# Neural-network predictions for real and hypothetical materials (not simulated directly)

When Ag2ZnSiSe4 (space group I-4, tetragonal) is calculated with ML-DFT (r2SCAN), the optical dielectric constant is 6.97. When Hf6Fe5Ni (space group Immm, orthorhombic) is calculated with ML-DFT (r2SCAN), the plasma frequency is 3.71 eV. When a P substitutional on S (P_S) in BaS3 (space group P-421m, tetragonal) is calculated with ML-r2SCAN+rVV10 with HSE06 band edges (remark: further charges may be stable), the E(0/-) - E_VBM is 1.11 eV. We ran ML-r2SCAN+rVV10 on amorphous (Nb2O5)0.267(La2O3)0.26(ZrO2)0.473 (remark: a learned potential made the glass) and found that its energy of formation from the elements is -3.45 eV atom⁻¹. We ran ML-DFT (r2SCAN) on Mn13Sb2 (space group C2/m, monoclinic) and found that its estimated E_gap is 0.00 eV. We ran ML-DFT (r2SCAN) on SnNb3O8 (space group Pmmm, orthorhombic) and found that its E_form is -2.53 eV atom⁻¹. When CuTiO3 (space group C2/m, monoclinic) is calculated with ML-DD-r2SCANH with spin-orbit coupling, the estimated E_gap is 3.24 eV. When the NbFe9Al2(1 0 1) surface (space group P4/mmm, tetragonal) is calculated with ML-r2SCAN+rVV10, the E_vac − E_F is 4.17 eV. We ran ML-r2SCAN+rVV10 on Li2HfSe3 (space group F-43m) and found that its shear elastic modulus is 24.3 GPa. We ran ML-r2SCAN+rVV10 on Pm-3m HfRu(110) on Fm-3m NbN(100) (remark: this method failed a lab check) and found that its ideal work of separation is 3.28 J/m2. We ran ML-r2SCAN, from the Fermi surface on Tb2Ni2In (space group Cmmm, orthorhombic) and found that its mean plasma frequency is 4.39 eV. We ran ML-DFT (r2SCAN) on Cu2SO4 (space group Fddd, orthorhombic) and found that its static ε_r is 8.2. We ran an ML model of a dielectric-dependent hybrid with spin–orbit coupling on the interface of PbTi0.25Ge0.75O3 with NaSbO3, coherently strained to (001)-oriented PbTiO3 (remark: this method failed a lab check) and found that its E_c(NaSbO3) - E_c(PbTi0.25Ge0.75O3) is -1.23 eV. We ran ML-r2SCANh on Ti4W3O14 (space group P-3, trigonal) (remark: without LO-TO splitting) and found that its highest Γ-point phonon frequency is 816 cm^-1. We ran ML-DFT (r2SCAN) on Hf2Mg3Tl6Te20 (space group I-42d, tetragonal) and found that its plasma frequency is 1.64 eV. When RhSc on amorphous HfO2 is calculated with ML-DFT (r2SCAN) (remark: a learned potential made the glass; this method failed a lab check), the effective work function is 3.61 eV. We ran ML-r2SCAN+rVV10 on Ba6EuTe2Br3 (space group C2/m, monoclinic) and found that its plasma frequency is 1.25 eV. We ran an ML model of a learned potential on amorphous Si65Al30Mg5 oxide and found that its ρ_mass is 2.35 g cm⁻³. We ran an ML model of a learned potential on amorphous lanthanum silicon strontium tantalum oxide (La0.32Si0.31Sr0.25Ta0.12O1.65) and found that its ρ_mass is 5.05 g cm⁻³. When In0.125Ga0.875As/InAs0.6875P0.3125 on InP(001) is calculated with ML-HSE06 with spin–orbit coupling (remark: this method failed a lab check), the E_c(InAs0.6875P0.3125) - E_c(In0.125Ga0.875As) is -0.13 eV. When a Pm substitutional on Ba (Pm_Ba) in ordered Ba1.5Sr0.5Ge (space group Ibam, orthorhombic) is calculated with ML-hybrid DFT (HSE06) (remark: further charges may be stable; 4f levels left out), the E(+/0) - E_VBM is 0.32 eV. We ran ML-r2SCAN+rVV10 on the ordered Mg0.4Cd0.2Hg0.4Se(0 1 0) surface (space group Pmm2, orthorhombic) and found that its surface formation energy is 0.38 J/m2. When Zn3Al in contact with a-ZrO2, with 4.5 interfacial O atoms per nm² is calculated with ML-DFT (r2SCAN) (remark: a learned potential made the glass; this method failed a lab check), the effective work function is 3.92 eV. When amorphous SiMgON (31.3 at.% Si, 6.4 at.% Mg, 48.6 at.% O and 13.7 at.% N) is calculated with ML-DFT (r2SCAN) (remark: a learned potential made the glass), the estimated E_g (with band tails) is 3.73 eV.